Predictions of a model fitted to DFT for possibly hypothetical materials (not calculations):

[ML-DD-RSH-CAM] sodium metaphosphate (P-1), H interstitial defect (H_i) (remark: further charges may be stable): ε(0/1+) − E_v = 6.88 eV
[ML-r2SCAN] crystalline Cr3W/a-HfO2 stack (remark: a learned potential made the glass; this method failed a lab check): effective metal work function = 3.98 eV